Ga0.5625In0.4375P/GaSb0.125As0.875 heterostructure, coherently strained to (110)-oriented GaP0.3125Sb0.6875; ML-HSE06 + spin-orbit coupling (remark: this method failed a lab check); valence band offset of the first layer with respect to the second layer: -0.5 eV
orthorhombic PdAsP(110) slab (Pmn2_1); ML-r²SCAN; E_vac − EF: 5.0 eV